Estimates for ideal, clean interfaces

[ML-estimated r2SCAN+rVV10] F-43m GaSb(110) on F-43m TiPtGe(100): work per unit area to separate the interface into two free surfaces = 1.53 J m-2
[ML-estimated r2SCAN+rVV10] K₂PdCl₄ (100) on BaH₂ (001): work per unit area to separate the interface into two free surfaces = 0.5 J m-2
[ML-estimated r2SCAN+rVV10] Pd₅B₂ (100) on TiTc (110): work per unit area to separate the interface into two free surfaces = 4.13 J m-2
[ML-estimated r2SCAN+rVV10] interface between Tl (0001) and delafossite-structured PtCoO₂ (011̄2) (remark: this method has passed no lab check, and failed one on pairs that react): reversible work per unit area to separate the interface into two free surfaces = 1.31 J m-2
[ML-estimated r2SCAN+rVV10] RbAu (100) on BeS (110): work per unit area to separate the interface into two free surfaces = 0.58 J m-2
[ML-estimated r2SCAN+rVV10] TiC (100) on Ti₃InN (100): work per unit area to separate the interface into two free surfaces = 4.59 J m-2
[ML-estimated r2SCAN+rVV10] MoP (101̄1) on NiMnSb (111): work per unit area to separate the interface into two free surfaces = 3.36 J m-2
[ML-estimated r2SCAN+rVV10] YSi (111) on ZnSiAs₂ (100) (remark: this method failed a lab check: work of separation): work per unit area to separate the interface into two free surfaces = 1.13 J m-2
[ML-estimated r2SCAN+rVV10] TaB₂ (101̄2) on bcc W (100): work per unit area to separate the interface into two free surfaces = 6.4 J m-2
[ML-estimated r2SCAN+rVV10] I4/mmm TiAl3(001) on P63/mmc SrCuAs(10-10) (remark: this method failed a lab check: work of separation): work per unit area to separate the interface into two free surfaces = 1.7 J m-2
[ML-estimated r2SCAN+rVV10] WB (001) on LuIr₂ (110): work per unit area to separate the interface into two free surfaces = 4.42 J m-2
[ML-estimated r2SCAN+rVV10] P6/mmm LaCu2(10-10) on Cmcm ZrSi2(001): work per unit area to separate the interface into two free surfaces = 3.2 J m-2
[ML-estimated r2SCAN+rVV10] TiSb₂ (112) on Ti (0001): work per unit area to separate the interface into two free surfaces = 3.06 J m-2
[ML-estimated r2SCAN+rVV10] Sc₅Ge₃ (0001) on Ni₂Ge (100): work per unit area to separate the interface into two free surfaces = 3.23 J m-2
[ML-estimated r2SCAN+rVV10] Co₂MnSi (111) on AgCuS (010) (remark: this method failed a lab check: work of separation): work per unit area to separate the interface into two free surfaces = 2.54 J m-2
[ML-estimated r2SCAN+rVV10] PrHg (111) on HfRu (100): work per unit area to separate the interface into two free surfaces = 3.35 J m-2
[ML-estimated r2SCAN+rVV10] MgGeAs₂ (110) on Ga₂Te₅ (101): work per unit area to separate the interface into two free surfaces = 0.89 J m-2
[ML-estimated r2SCAN+rVV10] HfS₂ (0001) on Cu₂CdGeTe₄ (001): work per unit area to separate the interface into two free surfaces = 0.33 J m-2
[ML-estimated r2SCAN+rVV10] Zn (101̄0) on β-W (110): work per unit area to separate the interface into two free surfaces = 3.7 J m-2
[ML-estimated r2SCAN+rVV10] TiAl (001) on MoN (101̄1): work per unit area to separate the interface into two free surfaces = 5.04 J m-2
[ML-estimated r2SCAN+rVV10] Fd-3m ZnAl2S4(111) on Pnma CaH2(001): work per unit area to separate the interface into two free surfaces = 1.42 J m-2
[ML-estimated r2SCAN+rVV10] Cu (110) on Cs₂PbCl₆ (100) (remark: this method failed a lab check: work of separation): work per unit area to separate the interface into two free surfaces = 0.4 J m-2
[ML-estimated r2SCAN+rVV10] Co₂Al₉ (001) on Ir (100): work per unit area to separate the interface into two free surfaces = 7.12 J m-2
[ML-estimated r2SCAN+rVV10] F-43m ZnS(100) on P4/nmm LaCuOS(102): work per unit area to separate the interface into two free surfaces = 0.95 J m-2
[ML-estimated r2SCAN+rVV10] fcc Co (111) on CaAgAs (101̄0) (remark: this method failed a lab check: work of separation): work per unit area to separate the interface into two free surfaces = 2.42 J m-2
[ML-estimated r2SCAN+rVV10] Cmc21 Cs2Se3(110) on P-3m1 SrMg2Sb2(0001): work per unit area to separate the interface into two free surfaces = 0.37 J m-2
[ML-estimated r2SCAN+rVV10] P21/m TaSe3(001) on P42/mnm MoO2(100): work per unit area to separate the interface into two free surfaces = 0.32 J m-2
[ML-estimated r2SCAN+rVV10] Pnma NiGe(001) on Pm-3m NdCd(110): work per unit area to separate the interface into two free surfaces = 2.42 J m-2
[ML-estimated r2SCAN+rVV10] Rh₂P (111) on PdSi (011): work per unit area to separate the interface into two free surfaces = 2.69 J m-2
[ML-estimated r2SCAN+rVV10] Fm-3m TiN(100) on I41/amd Sn(110): work per unit area to separate the interface into two free surfaces = 1.02 J m-2
[ML-estimated r2SCAN+rVV10] ScRh₃ (111) on BaSb₂O₆ (112̄0) (remark: this method failed a lab check: work of separation): work per unit area to separate the interface into two free surfaces = 2.59 J m-2
[ML-estimated r2SCAN+rVV10] P4mm BaTiO3(100) on Pnnm In4Se3(010): work per unit area to separate the interface into two free surfaces = 0.48 J m-2